| Compound | Method | Remark | Band offset CBM(second layer) − CBM(first layer) [eV] |
|---|---|---|---|
| In0.9375Al0.0625As0.5625P0.4375/Cd0.5625Mg0.4375S0.25Se0.75 on GaSb(110) | ML-HSE06 + spin-orbit coupling | this method failed a lab check | 0.5 |